Crystal; Functional; Remark; Valence-band offset (first layer minus the second layer) [eV]
Ge/AlGaAs (43.75% Al) heterojunction on GaAs(001); ML-HSE06 + SOC; this method failed a lab check; 0.9
MgSTe (12.5% Te)/Hg0.3125Zn0.6875S0.875Se0.125 heterojunction on Ge(110); ML-HSE06 + SOC; this method failed a lab check; -0.3
In0.3125Al0.6875As0.875Sb0.125/Zn0.5625Cd0.3125Mg0.125Se0.375Te0.625 on InP(001); ML-HSE06 + SOC; this method failed a lab check; 0.1
Al0.75Ga0.25As0.4375P0.5625/InAlP (31.25% In) heterojunction on GaAs(001); ML-HSE06 + SOC; this method failed a lab check; 0.2
Al0.375Ga0.625As0.4375P0.5625/GaAsP (25% P) heterojunction on GaAs(110); ML-HSE06 + SOC; this method failed a lab check; -0.3
GaAsSb (68.75% Sb)/In0.875Al0.125As0.75P0.25 heterojunction on In0.1875Al0.8125As(001); ML-HSE06 + SOC; this method failed a lab check; 0.7
In0.9375Al0.0625As0.8125Sb0.1875/In0.4375Al0.1875Ga0.375As heterojunction on GaSb(110); ML-HSE06 + SOC; this method failed a lab check; 0.1
InAsP (6.25% P)/In0.0625Al0.9375As0.0625P0.1875Sb0.75 heterojunction on InP(001); ML-HSE06 + SOC; this method failed a lab check; -0.1
GaAsSb (87.5% Sb)/Al0.625Ga0.375As0.8125Sb0.1875 heterojunction on GaAs(110); ML-HSE06 + SOC; this method failed a lab check; 1.1
CdS/InAlAs (81.25% In) heterojunction on InP(001); ML-HSE06 + SOC; this method failed a lab check; -1.4
In0.4375Ga0.5625As0.375Sb0.625/In0.25Ga0.75As0.0625Sb0.9375 on AlAs0.375Sb0.625(001); ML-HSE06 + SOC; this method failed a lab check; -0.2
In0.5Ga0.5As0.9375P0.0625/MgS0.9375Se0.0625 on InP(001); ML-HSE06 + SOC; this method failed a lab check; 2.1